These calculated values have been blurred a little, so none is exact

HfO2, Br atom at an interstitial site carrying total charge -1, monoclinic by approximate r2SCAN (remark: The r2SCAN search in 240 sites also met a path whose top is at only about 1.2 eV) => long-range migration barrier (within the (1 0 0) plane) 2.04 eV
4H-SiC (space group P63mc), 1NN complex of the V_C defect with a single As atom replacing Si by approximate HSE06 => binding energy for E_F pinned at the conduction band's bottom 2.41 eV